Machine-learning estimates, not calculations

LaAlO3 (space group R-3c), interstitial Sb diffusion, rhombohedral, charge +1 by ML-estimated r2SCAN => activation energy for migration 1.09 eV
bixbyite In2O3 (space group Ia-3), complex of a F_O substitution and a lanthanum atom occupying an indium site by ML-HSE06 => binding energy of the neutral pair 0.16 eV
bixbyite Sc2O3, Mo_Sc-Na_i pair by surrogate HSE06 => binding energy of the neutral pair 1.12 eV
diamond-cubic Ge, nearest-neighbour configuration of one O atom in an interstitial position and the Bi_Ge substitutional defect by surrogate HSE06 => association energy for Bi_Ge(+1) + O_i(0) → Bi_Ge–O_i(+1) 0.01 eV